Compound  Method  Remark  Work of separation per unit area [J/m^2]
Fm-3m Au(111) on P63/mmc Nb2GaC(0001)  ML-r2SCAN+rVV10  this method failed a lab check  4.12
Fm-3m Al(111) on Cmcm CaSO4(001), fit 3  ML-r2SCAN+rVV10  this method failed a lab check  0.26
trigonal BaZnO<sub>2</sub>(01-12) on a cubic VN(100) substrate  ML-r2SCAN+rVV10  this method failed a lab check  1.49
post-perovskite CaPtO<sub>3</sub>(010) on an orthorhombic AlTaO<sub>4</sub>(010) substrate  ML-r2SCAN+rVV10  this method failed a lab check  2.08
β-Mo<sub>2</sub>N(001) on a trigonal Te(10-10) substrate  ML-r2SCAN+rVV10  this method failed a lab check  2.09
rock-salt LiI(100) on a cubic HfN(100) substrate  ML-r2SCAN+rVV10  this method failed a lab check  0.68
tetragonal Ba<sub>2</sub>HfS<sub>4</sub>(001) on a tetragonal HgCdTe<sub>2</sub>(001) [zincblende (100)] substrate  ML-r2SCAN+rVV10  this method failed a lab check  0.40
I4/mmm Dy2O2Te(101) on P-3m1 AgScSe2(10-14)  ML-r2SCAN+rVV10  this method failed a lab check  1.05
orthorhombic Ge<sub>2</sub>ON<sub>2</sub>(110) on a cubic Ge(110) substrate  ML-r2SCAN+rVV10  this method failed a lab check  1.60
orthorhombic Co<sub>2</sub>Si(001) on a tetragonal MnGa(001) substrate, fit 2  ML-r2SCAN+rVV10  this method failed a lab check  4.19
P63/mmc MoS2(0001) on P63/mmc WB2(0001)  ML-r2SCAN+rVV10  this method failed a lab check  2.12
P63/mmc LaSeF(0001) on F-43m ZnSe(110)  ML-r2SCAN+rVV10  this method failed a lab check  0.51
anti-ThCr2Si2-type Gd<sub>2</sub>BiO<sub>2</sub>(103) on an orthorhombic Ba<sub>3</sub>P<sub>4</sub>(010) substrate  ML-r2SCAN+rVV10  this method failed a lab check  0.83
cubic LaRu<sub>2</sub>(111) on an α-Ti<sub>3</sub>SiC<sub>2</sub>(0001) substrate  ML-r2SCAN+rVV10  this method failed a lab check  3.48
Cmcm YSi(111) on R-3m MgCN2(01-12)  ML-r2SCAN+rVV10  this method failed a lab check  0.69
cubic Mg<sub>2</sub>Sn(110) on a cubic K<sub>2</sub>O(110) substrate  ML-r2SCAN+rVV10  this method failed a lab check  1.29
β-ThCl<sub>4</sub>(001) on a cubic Mg<sub>2</sub>Sn(110) substrate  ML-r2SCAN+rVV10  this method failed a lab check  0.46
orthorhombic Sc<sub>2</sub>Se<sub>3</sub>(001) on a tetragonal ZrO<sub>2</sub>(001) substrate  ML-r2SCAN+rVV10  this method failed a lab check  1.02
hexagonal Nb<sub>3</sub>Te<sub>4</sub>(10-10) on a stannite Cu<sub>2</sub>CdSnTe<sub>4</sub>(001) substrate  ML-r2SCAN+rVV10  this method failed a lab check  0.92
C15 ScNi<sub>2</sub>(110) on an orthorhombic ScAlN<sub>2</sub>(010) [wurtzite (10-10)] substrate  ML-r2SCAN+rVV10  this method failed a lab check  2.88
cubic Y<sub>2</sub>O<sub>3</sub>(110) on an orthorhombic AlGaN<sub>2</sub>(100) [wurtzite (11-20)] substrate  ML-r2SCAN+rVV10  this method failed a lab check  1.94
P21/m HfSe3(001) on Pna21 ZnSiN2(010)  ML-r2SCAN+rVV10  this method failed a lab check  0.38
tetragonal CuAu(110) on a δ-NbN(100) substrate  ML-r2SCAN+rVV10  this method failed a lab check  1.92
P63/mmc Ru(10-11) on P63mc CdSe(10-10)  ML-r2SCAN+rVV10  this method failed a lab check  1.99